formula & space group & method & direct-transition absorption onset at α = 10 × 10⁴ cm⁻¹ [eV] \\
\hline
CdS$_2$O$_3$·2H$_2$O & P2$_1$/c & ML-r2SCAN+rVV10 shifted to the HSE06 gap & 5.75 \\
RbScGeCl6 & P312, #149 & ML-r2SCAN+rVV10 shifted to the HSE06 gap & 4.48 \\
Sr$_6$TaV$_3$O$_{16}$ & P2$_1$ & ML-r2SCAN shifted to the HSE06 gap & 5.01 \\
K$_3$IrH$_6$ & Fm$\bar{3}$m & ML-r2SCAN shifted to the HSE06 gap & 5.82 \\
As4C6N6Cl13 & P-1 & ML-r2SCAN+rVV10 shifted to the HSE06 gap & 4.16 \\
Cs4La3CeSe8 & R-3m, #166 & ML-r2SCAN+rVV10 shifted to the HSE06 gap & 5.14 \\
Tl$_3$TaO$_4$ & C2/c & ML-r2SCAN shifted to the HSE06 gap & 3.75 \\
ordered Ca$_{0.25}$Sr$_{0.75}$Se & P6$_1$ & ML-r2SCAN+rVV10 shifted to the HSE06 gap & 3.90 \\
BaMo$_2$O$_8$(O$_2$) & P$\bar{1}$ & ML-r2SCAN+rVV10 shifted to the HSE06 gap & 4.13 \\
Rb3Pb2USe6 & C2/m, #12 & ML-r2SCAN+rVV10 shifted to the HSE06 gap & 2.52 \\
N9H11AlO2S & P-1 & ML-r2SCAN+rVV10 shifted to the HSE06 gap & 4.86 \\
Fr2TlRuF6 & Fm-3m & ML-r2SCAN shifted to the HSE06 gap & 6.27 \\